# Properties predicted by machine learning for real and hypothetical materials (not simulated directly)

Calculations on orthorhombic TiSi (001)/hexagonal BN (0001), coincidence cell 2 with ML-r2SCAN+rVV10 (remark: this method failed a lab check) yield a work of separation per unit area of 0.38 J m⁻². Calculations on perovskite GdScO3 (100)/tetragonal SnO2 (100) with ML-r2SCAN+rVV10 (remark: this method failed a lab check) yield a work of separation per unit area of 2.44 J m⁻². Calculations on trigonal La2O3 (0001)/monoclinic YNbO4 (010) with ML-r2SCAN+rVV10 (remark: this method failed a lab check) yield a work of separation per unit area of 1.36 J m⁻². Calculations on orthorhombic MoP2 (111)/monoclinic La2Si2O7 (001) with ML-r2SCAN+rVV10 (remark: this method failed a lab check) yield a work of separation per unit area of 0.99 J m⁻². With ML-r2SCAN+rVV10, we obtain for cubic SrO (100)/tetragonal GeO2 (100) (remark: this method failed a lab check) a work of separation per unit area of 0.46 J m⁻². Calculations on monoclinic Sr2Ru3O10 (100)/orthorhombic SrBi2Ta2O9 (100) with ML-r2SCAN+rVV10 (remark: this method failed a lab check) yield a work of separation per unit area of 1.05 J m⁻². With ML-r2SCAN+rVV10, we obtain for hexagonal YB2 (11-20)/bcc W (110) (remark: this method failed a lab check) a work of separation per unit area of 3.81 J m⁻². With ML-r2SCAN+rVV10, we obtain for hexagonal TaS2 (0001)/rhombohedral Al2O3 (0001) (remark: this method failed a lab check) a work of separation per unit area of 0.54 J m⁻². Calculations on tetragonal MnO2 (100)/InSe (0001) (P-6m2) with ML-r2SCAN+rVV10 (remark: this method failed a lab check) yield a work of separation per unit area of 0.31 J m⁻². With ML-r2SCAN+rVV10, we obtain for fcc Au (111)/rhombohedral Bi2Se3 (0001) (remark: this method failed a lab check) a work of separation per unit area of 0.62 J m⁻². Calculations on bcc Na (110)/tetragonal Hf3Te2 (001) with ML-r2SCAN+rVV10 (remark: this method failed a lab check) yield a work of separation per unit area of 0.58 J m⁻². With ML-r2SCAN+rVV10, we obtain for P42/mnm MgSb2O6(001) on Pm-3m HoMg(110) (remark: this method failed a lab check) a work of separation per unit area of 5.52 J m⁻². Calculations on orthorhombic Sr2Ge (001)/cubic InP (110) with ML-r2SCAN+rVV10 (remark: this method failed a lab check) yield a work of separation per unit area of 1.20 J m⁻². With ML-r2SCAN+rVV10, we obtain for Fm-3m PbTe(111) on I4/mcm TlSe(100) (remark: this method failed a lab check) a work of separation per unit area of 0.34 J m⁻². With ML-r2SCAN+rVV10, we obtain for rhombohedral SrSn2As2 (0001)/orthorhombic NiGe (001) (remark: this method failed a lab check) a work of separation per unit area of 1.04 J m⁻². Calculations on cubic CsF (100)/kesterite Cu2ZnGeSe4 (001) with ML-r2SCAN+rVV10 (remark: this method failed a lab check) yield a work of separation per unit area of 0.57 J m⁻².